According to ML-r2SCAN+rVV10, Cu1 F12 Ir2 in #2 has an elastic constant (C12) of 18 GPa. According to ML-DFT-r2SCAN, Ni3Ir in Cmcm has an elastic constant (C12) of 181 GPa. At the ML-DFT-r2SCAN level, Eu1 H3 Na1 in #221 shows an elastic constant (C12) of 15 GPa. According to ML-DFT-r2SCAN, Cu3 Ni2 Zn4 in #12 has an elastic constant (C12) of 133 GPa. At the ML-DFT-r2SCAN level, La1 Mg11 Rh1 in #12 shows an elastic constant (C12) of 27 GPa. According to ML-DFT-r2SCAN, Hf2 Nb1 Pt2 in #137 has an elastic constant (C12) of 153 GPa. At the ML-DFT-r2SCAN level, Ga1 Mo1 Pt2 in #123 shows an elastic constant (C12) of 130 GPa. According to ML-DFT-r2SCAN, B2 Cr1 La1 N2 in #65 has an elastic constant (C12) of 99 GPa.